Rough figures, taken from calculations and perturbed at random

{"formula": "HfO2", "sg": "Pca21", "case": "Sc on Hf's site next to Si on Hf's site", "xc": "approximate HSE06", "transition level below conduction band (-2/-3) [eV]": 0.71}